Machine-learning estimates, not calculations

bulk 2H-WSe2, Na_W substitution beside N at a Se site by surrogate HSE06 → binding energy for E_F pinned at mid-gap 0.37 eV
tungstenite (WS2) [P63/mmc], C-on-S substitution immediately neighbouring a single Be atom replacing W by surrogate HSE06 → pair binding energy at total charge -2 0.26 eV
ZrO2, Ni_i(+3), tetragonal by estimated r2SCAN → migration barrier 2.46 eV
silicon, C on Si's site next to interstitial Co by ML-HSE06 (remark: shallow levels aren't counted) → +1/0 level relative to the VBM 0.9 eV
BN [F-43m], Zr_B substitution paired with interstitial Li by ML-estimated HSE06 → binding energy (positive if they attract) (Zr_B(-1) + Li_i(+1) → Zr_B–Li_i(0)) 2.34 eV
zinc-blende BAs, Hf on the B site paired with a B vacancy in charge state +2 by surrogate r2SCAN → migration energy 3.91 eV
CoSi2 [Fm-3m], C_Si + V_Si complex, fluorite-type by ML-r2SCAN → migration barrier 1.86 eV
HfO2 [Pca21], Zr on the Hf sublattice adjacent to Na occupying one Hf site by ML-estimated HSE06 → binding energy at E_F = the host's own trapped hole's level 0 eV
wurtzite GaN, Sb substituting for Ga beside F at a N site by ML-HSE06 → neutral complex dissociation energy 1.75 eV
MgO, interstitial S atoms in charge state -2, rock-salt by ML-predicted HSE06 → migration barrier 1.86 eV
HfZrO4 [Pc], 1NN complex of substitutional S on the O site with N substituting for O, an ordered alloy by ML-predicted HSE06 → binding energy (Fermi level at mid-gap) 0.27 eV
monoclinic Ga2O3, Re at a site normally held by Ga immediately neighbouring Ga at an interstitial site by ML-HSE06 (remark: shallow levels aren't counted) → energy of the +4/+3 transition above the valence band top 1.98 eV